ML-estimated band gap of Bi3BTeS0.3O8.7 at 300 K: 3.4 eV
ML-estimated band gap of WLiRbO₄ at 300 K: 5.5 eV
ML-estimated band gap of AlLa₃Se₆ at 300 K: 2.2 eV
ML-estimated band gap of Ag₂CdI₂O at 300 K: 1.7 eV